{"formula": "Mg3Mn3(AsO4)4", "sg": "P21/c, #14", "xc": "ML-r²SCAN+U", "electron effective mass [electron masses]": 0.4}
{"formula": "BaPdCuSb2", "sg": "P4/nmm, #129", "xc": "ML-DFT (r2SCAN)", "shear modulus [GPa]": 30}
{"formula": "TiN(001)/β-YF3-structured YF3(111) interface", "xc": "ML-r²SCAN+rVV10 with HSE06 band edges", "electron barrier [eV]": 2.7}
{"formula": "AlTa2", "sg": "P63/mmc", "xc": "ML-DFT (r2SCAN)", "mean linear thermal expansion at 300 K [ppm/K]": 6}
{"formula": "SrTiTeO5", "sg": "Pc", "case": "(111) surface, from the bulk band edges", "xc": "ML-DFT (r2SCAN)", "ionization energy [eV]": 6.2}
{"formula": "ordered Mg0.8Cd0.2S", "sg": "I-4m2, #119", "xc": "ML-DFT (r2SCAN)", "electronic permittivity": 4.1}
{"formula": "(10-11) BiZrO2 surface", "sg": "P63/mmc, #194", "xc": "ML-DFT (r2SCAN)", "work function [eV]": 3.9}
{"formula": "Pm-3m LaPb3(100)/Fm-3m CaO(100), lattice match 2", "xc": "ML-r²SCAN+rVV10", "remark": "this method failed a lab check", "work of separation [J/m²]": 0.7}
{"formula": "In2O3-SnO2-Ga2O3-ZnO glass (33.6 mol% SnO2, 6.4 mol% Ga2O3 and 6.4 mol% ZnO, balance In2O3)", "xc": "ML-r²SCAN+rVV10", "remark": "a learned potential made the glass", "density [g/cm³]": 6.7}
{"formula": "NbInGaHF12", "sg": "R-3, #148", "xc": "ML-r²SCAN+rVV10", "formation energy [eV per atom]": -2.9}
{"formula": "Cmcm ZrSi2(010) on Pnma SrNbO3(010)", "xc": "ML-r²SCAN+rVV10", "remark": "this method failed a lab check", "work of separation [J/m²]": 2.7}
{"formula": "YGe3Mn4", "sg": "Pmmm, #47", "xc": "ML-DFT (r2SCAN)", "plasma frequency [eV]": 2.6}
{"formula": "RbK2GeSe3", "sg": "C2/m, #12", "xc": "ML-DFT (r2SCAN)", "electronic permittivity by r2SCAN": 4.0}
{"formula": "V2MoGe2", "sg": "P4/mbm, #127", "xc": "ML-DFT (r2SCAN)", "plasma frequency [eV]": 2.6}
{"formula": "MgTi2F10", "sg": "C2/c", "xc": "ML-DFT (r2SCAN)", "formation energy [eV per atom]": -3.7}
{"formula": "(011) ThNi3Sn2 surface", "sg": "Cmmm, #65", "xc": "ML-DFT (r2SCAN)", "adsorption energy of HCOO by r2SCAN [eV]": -3.0}
{"formula": "(111) ordered GeTe0.75S0.25 surface", "sg": "P2/c, #13", "xc": "ML-DFT (r2SCAN)", "ionization energy [eV]": 4.7}
{"formula": "AmS2O9", "sg": "P-1", "case": "at 300 K", "xc": "ML-DFT (r2SCAN)", "isotopically pure lattice thermal conductivity [W/(m K)]": 1.2}
{"formula": "amorphous La1O0.91N0.39 on monolayer WSe2", "xc": "ML-r²SCAN with hybrid band edges", "remark": "a learned potential made the glass; this method failed a lab check", "electron barrier [eV]": 1.9}
{"formula": "SiO2-Al2O3-Ta2O5 glass (17.2 mol% Al2O3 and 15.2 mol% Ta2O5, balance SiO2)", "xc": "ML-DFT (r2SCAN)", "remark": "a learned potential made the glass", "estimated gap with tail states [eV]": 3.8}
{"formula": "TiH2 on CdSe(000-1)", "xc": "ML-r²SCAN with HSE06 band edges", "remark": "this method failed a lab check", "electron barrier [eV]": 0.0}
{"formula": "SrZn2Si2O7", "sg": "Cmcm, #63", "case": "vacancy on the Si sublattice", "xc": "ML-hybrid DFT (HSE06)", "remark": "further charges may be stable", "transition level above valence band (+1/0) [eV]": 1.8}
{"formula": "P63/mmc Ti(10-11) on P-1 Te3SeO8(001)", "xc": "ML-r²SCAN+rVV10 with HSE06 band edges", "remark": "this method failed a lab check", "electron barrier [eV]": 1.2}
{"formula": "ScHf3N4", "sg": "Pm-3m, #221", "xc": "ML-r²SCAN, quasi-harmonic to first order", "mean linear thermal expansion at 300 K by r2SCAN [10⁻⁶/K]": 7}